Machine-learning estimates, not calculations

Within surrogate r2SCAN+rVV10, a film of TiTe2(0001) on K3Sb(0001) (remark: this method failed a lab check: work of separation) is found to have an interface separation energy of 0.5 J/m². a film of PdTe(10-11) on PbCl2(001) was studied in surrogate r2SCAN+rVV10 (remark: this method failed a lab check: work of separation), where its interface separation energy equals 0.4 J/m². a film of Pd13Te3(100) on fcc Co(111) was studied in surrogate r2SCAN+rVV10, where its interface separation energy equals 3.1 J/m². Within surrogate r2SCAN+rVV10, the Cr(110)–Mo2B(101) (CuAl2 structure) interface (remark: this method has passed no lab check, and failed one on pairs that react) is found to have a work of interfacial separation per unit area of 4.3 J/m².